Learned estimates of DFT results for materials that may not exist (not first-principles results):

ML-r2SCAN+rVV10 run on melt-quenched amorphous boron strontium oxide (Sr/(B+Sr) = 0.18) (remark: a learned potential made the glass) finished: E-modulus = 48 GPa
ML-r2SCAN+rVV10 run on melt-quenched amorphous tantalum zinc indium oxide (Zn/(Ta+Zn+In) = 0.07, In/(Ta+Zn+In) = 0.07) (remark: a learned potential made the glass) finished: E-modulus = 93 GPa
ML-r2SCAN+rVV10 run on melt-quenched amorphous SnTaZrOx (Sn:Ta:Zr = 53:26:21) (remark: a learned potential made the glass) finished: E-modulus = 120 GPa
ML-r2SCAN+rVV10 run on amorphous Si85Ge8C4Sn3 oxide (remark: a learned potential made the glass) finished: E-modulus = 63 GPa
ML-r2SCAN run on melt-quenched amorphous ZnN (atomic ratio Zn:N = 80:20) (remark: a learned potential made the glass; the modulus is about 15% above a fully relaxed glass's) finished: E-modulus = 74 GPa
ML-r2SCAN+rVV10 run on melt-quenched amorphous SrHfAlZrOx (Sr:Hf:Al:Zr = 34:32:28:6) (remark: a learned potential made the glass) finished: E-modulus = 95 GPa
ML-r2SCAN+rVV10 run on melt-quenched amorphous TaAlHfOx (Ta:Al:Hf = 70:19:11) (remark: a learned potential made the glass) finished: E-modulus = 99 GPa
ML-r2SCAN+rVV10 run on melt-quenched amorphous WZnOx (W:Zn = 70:30) (remark: a learned potential made the glass) finished: E-modulus = 42 GPa
ML-r2SCAN+rVV10 run on melt-quenched amorphous silicon tantalum lanthanum oxide (Ta/(Si+Ta+La) = 0.15, La/(Si+Ta+La) = 0.02) (remark: a learned potential made the glass) finished: E-modulus = 65 GPa
ML-r2SCAN+rVV10 run on amorphous Sn61Si31Hf8 oxide (remark: a learned potential made the glass) finished: E-modulus = 99 GPa
ML-r2SCAN+rVV10 run on melt-quenched amorphous Bi–Ga–Te (46 at.% Bi, 16 at.% Ga and 38 at.% Te) (remark: a learned potential made the glass) finished: E-modulus = 27 GPa
ML-r2SCAN+rVV10 run on melt-quenched amorphous AlNaHfOx (Al:Na:Hf = 60:36:4) (remark: a learned potential made the glass) finished: E-modulus = 89 GPa
ML-r2SCAN run on a-Co–Ti–Fe (68 at.% Co, 16 at.% Ti and 16 at.% Fe) (remark: a learned potential made the glass; the modulus is about 15% above a fully relaxed glass's) finished: E-modulus = 152 GPa
ML-r2SCAN+rVV10 run on amorphous Ge12Se34Te54 (remark: a learned potential made the glass) finished: E-modulus = 17 GPa
ML-r2SCAN+rVV10 run on amorphous Si65Zr21B14 oxynitride with 16% N (remark: a learned potential made the glass) finished: E-modulus = 82 GPa
ML-r2SCAN+rVV10 run on amorphous Hf16Sb21Se43S20 (remark: a learned potential made the glass) finished: E-modulus = 28 GPa
ML-r2SCAN+rVV10 run on amorphous Si66Al20Y14 oxynitride with 33% N (remark: a learned potential made the glass) finished: E-modulus = 132 GPa
ML-r2SCAN+rVV10 run on melt-quenched amorphous tellurium silicon germanium oxide (Te0.46Si0.3Ge0.24O2) (remark: a learned potential made the glass) finished: E-modulus = 52 GPa
ML-r2SCAN run on amorphous H43Si28B29 (remark: a learned potential made the glass; the modulus is about 15% above a fully relaxed glass's) finished: E-modulus = 74 GPa
ML-r2SCAN+rVV10 run on melt-quenched amorphous YHfTiOx (Y:Hf:Ti = 42:39:19) (remark: a learned potential made the glass) finished: E-modulus = 129 GPa
ML-r2SCAN+rVV10 run on amorphous Sb69B22Zr5Al4 oxynitride with 36% N (remark: a learned potential made the glass) finished: E-modulus = 65 GPa
ML-r2SCAN+rVV10 run on melt-quenched amorphous Ag–Zn–P–Se (40 at.% Ag, 17 at.% Zn, 37 at.% P and 6 at.% Se) (remark: a learned potential made the glass) finished: E-modulus = 55 GPa
ML-r2SCAN run on melt-quenched amorphous Zr–Si–B–C (60 at.% Zr, 23 at.% Si, 4 at.% B and 13 at.% C) (remark: a learned potential made the glass; the modulus is about 15% above a fully relaxed glass's) finished: E-modulus = 130 GPa
ML-r2SCAN+rVV10 run on melt-quenched amorphous aluminum calcium oxide (Ca/(Al+Ca) = 0.15) (remark: a learned potential made the glass) finished: E-modulus = 131 GPa
ML-r2SCAN+rVV10 run on melt-quenched amorphous Fe–Ti–P–H (69 at.% Fe, 3 at.% Ti, 24 at.% P and 4 at.% H, 3.450 g/cm3) (remark: a learned potential made the glass) finished: E-modulus = 330 GPa
ML-r2SCAN+rVV10 run on amorphous Ga39La38W12Si11 oxide (remark: a learned potential made the glass) finished: E-modulus = 75 GPa
ML-r2SCAN+rVV10 run on amorphous Nb82As10W8 oxide (remark: a learned potential made the glass) finished: E-modulus = 56 GPa
ML-r2SCAN+rVV10 run on melt-quenched amorphous Al-Si-O-N (cation ratio Al:Si = 73:27, N/(N+O) = 0.5) (remark: a learned potential made the glass) finished: E-modulus = 194 GPa
ML-r2SCAN+rVV10 run on melt-quenched amorphous yttrium aluminum oxide (Y0.74Al0.26O1.5) (remark: a learned potential made the glass) finished: E-modulus = 116 GPa
ML-r2SCAN+rVV10 run on amorphous Al54Hf27Y19 oxynitride with 50% N (remark: a learned potential made the glass) finished: E-modulus = 154 GPa
ML-r2SCAN run on amorphous Ca66W13Al21 (remark: a learned potential made the glass; the modulus is about 15% above a fully relaxed glass's) finished: E-modulus = 25 GPa
ML-r2SCAN+rVV10 run on melt-quenched amorphous tellurium gallium germanium oxide (Ga/(Te+Ga+Ge) = 0.07, Ge/(Te+Ga+Ge) = 0.07) (remark: a learned potential made the glass) finished: E-modulus = 47 GPa